Machine-learning estimates, not calculations

{"compound": "ZnO", "space_group": "P63mc", "system": "Sn migration by the vacancy mechanism, wurtzite, on Zn's site, paired with a vacancy of Zn, charge -2", "method": "estimated HSE06", "migration barrier [eV]": 1.41}
{"compound": "Y3Al5O12", "space_group": "Ia-3d", "system": "S migration by the interstitial mechanism, garnet, charge +2", "method": "ML-r²SCAN", "migration barrier [eV]": 1.24}
{"compound": "lanthanum aluminium oxide", "space_group": "R-3c", "system": "interstitial platinum (Ptᵢ) diffusion, rhombohedral, net charge 0", "method": "ML-r²SCAN", "migration barrier [eV]": 1.49}
{"compound": "diindium trioxide", "space_group": "Ia-3", "system": "interstitial carbon (Cᵢ) diffusion, bixbyite, net charge +4", "method": "estimated HSE06", "migration barrier [eV]": 1.81}
{"compound": "yttrium(III) fluoride", "space_group": "Pnma", "system": "interstitial iron (Feᵢ) diffusion, orthorhombic, singly positive", "method": "surrogate HSE06", "migration barrier [eV]": 1.07}
{"compound": "titanium(IV) oxide", "space_group": "I4₁/amd", "system": "interstitial hydrogen (Hᵢ) diffusion, anatase, singly negative", "method": "surrogate r²SCAN", "migration barrier [eV]": 0.67}
{"compound": "carborundum", "space_group": "P6₃mc", "system": "V_{C}-mediated W_{C} diffusion, 4H, singly negative", "method": "estimated r²SCAN", "migration barrier [eV]": 3.97}
{"compound": "aluminium arsenide", "system": "interstitial gold (Auᵢ) diffusion, singly positive", "method": "ML-predicted r²SCAN", "migration barrier [eV]": 0.46}
{"compound": "Y2O3", "space_group": "Ia-3", "system": "Nb migration by the interstitial mechanism, bixbyite, charge +3", "method": "estimated HSE06", "migration barrier [eV]": 2.07}
{"compound": "germanium", "system": "V_{Ge}-mediated Cr_{Ge} diffusion, singly positive", "method": "estimated HSE06", "migration barrier [eV]": 1.14}
{"compound": "SnO", "space_group": "P4/nmm", "system": "Hf migration by the interstitial mechanism, tetragonal, charge +3", "method": "surrogate r²SCAN", "migration barrier [eV]": 1.16}
{"compound": "cadmium(II) telluride", "system": "V_{Cd}-mediated Ge_{Cd} diffusion, doubly negative", "method": "ML-predicted HSE06", "migration barrier [eV]": 1.71}
{"compound": "aluminum(III) oxide", "space_group": "C2/m", "system": "interstitial manganese (Mnᵢ) diffusion, θ-phase, singly positive", "method": "surrogate HSE06", "migration barrier [eV]": 0.36}
{"compound": "zinc telluride", "system": "interstitial arsenic (Asᵢ) diffusion, triply positive", "method": "ML-predicted r²SCAN", "migration barrier [eV]": 1.06}
{"compound": "calcium difluoride", "space_group": "Fm-3m", "system": "interstitial antimony (Sbᵢ) diffusion, fluorite-type, singly negative", "method": "ML-estimated HSE06", "migration barrier [eV]": 0.69}
{"compound": "silicon(IV) oxide", "space_group": "P3₂21", "system": "V_{O}-mediated Se_{O} diffusion, α-quartz, doubly positive", "method": "ML-estimated r²SCAN", "migration barrier [eV]": 3.83}
{"compound": "gallium sesquioxide", "space_group": "C2/m", "system": "V_{Ga}-mediated Nb_{Ga} diffusion, β-phase, triply negative", "method": "estimated r²SCAN", "migration barrier [eV]": 2.43}
{"compound": "indium monophosphide", "system": "interstitial palladium (Pdᵢ) diffusion, doubly positive", "method": "ML-estimated r²SCAN", "migration barrier [eV]": 0.83}
{"compound": "gallium(III) antimonide", "system": "interstitial manganese (Mnᵢ) diffusion, doubly positive", "method": "ML-r²SCAN", "migration barrier [eV]": 0.66}
{"compound": "tin(IV) oxide", "space_group": "P4₂/mnm", "system": "interstitial cobalt (Coᵢ) diffusion, rutile, singly positive", "method": "ML-r²SCAN", "migration barrier [eV]": 0.5}
{"compound": "gallium mononitride", "system": "interstitial titanium (Tiᵢ) diffusion, singly positive", "method": "surrogate r²SCAN", "migration barrier [eV]": 1.85}
{"compound": "tungsten(IV) selenide", "space_group": "P6₃/mmc", "system": "interstitial tin (Snᵢ) diffusion, bulk 2H, doubly positive", "method": "ML-r²SCAN", "migration barrier [eV]": 1.46}
{"compound": "boron nitride", "space_group": "P6₃/mmc", "system": "interstitial palladium (Pdᵢ) diffusion, hexagonal, singly positive", "method": "estimated r²SCAN", "migration barrier [eV]": 0.29}
{"compound": "hafnium zirconate", "space_group": "Pc", "system": "interstitial silver (Agᵢ) diffusion, ordered ferroelectric, net charge 0", "method": "ML-r²SCAN", "migration barrier [eV]": 1.21}
{"compound": "GeO2", "space_group": "P42/mnm", "system": "P migration by the interstitial mechanism, rutile, charge +1", "method": "surrogate r²SCAN", "migration barrier [eV]": 1.69}
{"compound": "titanium(IV) carbide", "space_group": "Fm-3m", "system": "V_{Ti}-mediated N_{Ti} diffusion, rock-salt", "method": "ML-estimated r²SCAN", "migration barrier [eV]": 4.67}
{"compound": "magnesium monoxide", "system": "interstitial selenium (Seᵢ) diffusion, doubly positive", "method": "surrogate HSE06", "migration barrier [eV]": 1.09}
{"compound": "boron monoarsenide", "space_group": "F-43m", "system": "interstitial tantalum (Taᵢ) diffusion, zinc-blende, net charge +4", "method": "ML-r²SCAN", "migration barrier [eV]": 2.67}
{"compound": "aluminium", "system": "V_{Al}-mediated P_{Al} diffusion", "method": "estimated r²SCAN", "migration barrier [eV]": 0.93}
{"compound": "gallium monophosphide", "system": "V_{Ga}-mediated Mo_{Ga} diffusion, doubly negative", "method": "estimated r²SCAN", "migration barrier [eV]": 2.31}
{"compound": "indium gallium zinc oxide", "space_group": "P2/m", "system": "interstitial barium (Baᵢ) diffusion, ordered crystalline, doubly positive", "method": "ML-predicted r²SCAN", "migration barrier [eV]": 1.37}
{"compound": "zirconium(IV) oxide", "space_group": "P4₂/nmc", "system": "V_{Zr}-mediated Zn_{Zr} diffusion, tetragonal, net charge -6", "method": "ML-predicted r²SCAN", "migration barrier [eV]": 2.53}